compound & symmetry & case & theory & antisite pair formation energy (nearby sites) [eV] \\
\hline
Au2NdSi3 & P6/mmm & Si–Au antisite pair, charge: 0 & ML-DFT-r2SCAN & 0.77 \\
CaCo2B2Sc & I4/mmm & B–Co antisite pair, charge: 0 & ML-DFT-r2SCAN & 2.62 \\
BeSi2B2 & I-42d & Si and Be on each other's sites, charge: 0 & ML-DFT-r2SCAN & 1.25 \\
Mn7Ti & I4/mmm & Ti and Mn on each other's sites, charge: 0 & ML-DFT-r2SCAN & -0.14 \\